Estimated by a model fitted to DFT

| Compound | Space group | System | Functional | Result |
|---|---|---|---|---|
| monoclinic HfO2 | P21/c | C on Hf's site next to Sn on Hf's site | ML-HSE06 | binding energy (attraction positive) for C_Hf(+3) + Sn_Hf(0) → C_Hf–Sn_Hf(+3) 0.47 eV |
| α-Al2O3 | - | Be at an Al site paired with an Y_Al substitution | surrogate HSE06 | energy lowering upon pairing, Be_Al(-1) + Y_Al(0) → Be_Al–Y_Al(-1) 0.27 eV |
| CuAu-I ordered InGaAs2 | P-4m2 | Fe interstitial adjacent to Re occupying one In site, an ordered alloy | ML-HSE06 | defect-pair binding energy for Re_In(0) + Fe_i(+1) → Re_In–Fe_i(+1) 0.41 eV |
| diamond-cubic Ge | - | extra, interstitial cobalt atom beside a boron atom occupying a germanium site | estimated HSE06 | binding energy when E_F lies at mid-gap 0.39 eV |